| Formula | Method | Remark | Interfacial work of separation [J/m^2] |
|---|---|---|---|
| InSe2 (2L) | ML-r2SCAN+rVV10 | this method failed a lab check | 0.302 |
| CoAsS3 (2L) | ML-r2SCAN+rVV10 | this method failed a lab check | 0.347 |
| VPbTe3 (2L) | ML-r2SCAN+rVV10 | this method failed a lab check | 0.366 |
| AcOCl (2L) | ML-r2SCAN+rVV10 | this method failed a lab check | 0.395 |
| Na2WSe4 (2L) | ML-r2SCAN+rVV10 | this method failed a lab check | 0.242 |
| GeSb2F12 (2L) | ML-r2SCAN+rVV10 | this method failed a lab check | 0.293 |
| bilayer TaOsTe4 | ML-r2SCAN+rVV10 | this method failed a lab check | 0.364 |
| In2Ge2O5(OH)4 bilayer (space group No. 1) | ML-r2SCAN+rVV10 | this method failed a lab check | 0.442 |
| NiTe (2L) | ML-r2SCAN+rVV10 | this method failed a lab check | 0.607 |
| TiTeSe (2L) | ML-r2SCAN+rVV10 | this method failed a lab check | 0.331 |
| Pt2SeTe2 (2L) | ML-r2SCAN+rVV10 | this method failed a lab check | 0.451 |
| bilayer CdBr2 | ML-r2SCAN+rVV10 | this method failed a lab check | 0.185 |
| Nb2CuS4 (2L) | ML-r2SCAN+rVV10 | this method failed a lab check | 0.404 |
| Li2Pt(OH)6 (2L) | ML-r2SCAN+rVV10 | this method failed a lab check | 0.720 |
| CuC2Te2O6F6 (2L) | ML-r2SCAN+rVV10 | this method failed a lab check | 0.282 |
| CuCN2H3 (2L) | ML-r2SCAN+rVV10 | this method failed a lab check | 0.352 |
| ThTe2 (2L) | ML-r2SCAN+rVV10 | this method failed a lab check | 0.255 |
| Pd5AlI2 (2L) | ML-r2SCAN+rVV10 | this method failed a lab check | 0.385 |
| MnBi2Se4 (2L) | ML-r2SCAN+rVV10 | this method failed a lab check | 0.296 |
| V2Si3 (2L) | ML-r2SCAN+rVV10 | this method failed a lab check | 0.409 |
| BiSe2O5(OH) (2L) | ML-r2SCAN+rVV10 | this method failed a lab check | 0.300 |
| bilayer Nb2CS2 | ML-r2SCAN+rVV10 | this method failed a lab check | 0.384 |
| BiOI (2L) | ML-r2SCAN+rVV10 | this method failed a lab check | 0.270 |
| V2SnTe7 (2L) | ML-r2SCAN+rVV10 | this method failed a lab check | 0.345 |
| SrCl2 (2L) | ML-r2SCAN+rVV10 | this method failed a lab check | 0.266 |
| ScOBr (2L) | ML-r2SCAN+rVV10 | this method failed a lab check | 0.213 |
| HfBr2 (2L) | ML-r2SCAN+rVV10 | this method failed a lab check | 0.255 |
| PdTeSe (2L) | ML-r2SCAN+rVV10 | this method failed a lab check | 0.597 |
| ZrCl2 (2L) | ML-r2SCAN+rVV10 | this method failed a lab check | 0.251 |
| Hf2PS2 (2L) | ML-r2SCAN+rVV10 | this method failed a lab check | 0.324 |
| CuNb (2L) | ML-r2SCAN+rVV10 | this method failed a lab check | 0.406 |
| GaGeTe (2L) | ML-r2SCAN+rVV10 | this method failed a lab check | 0.251 |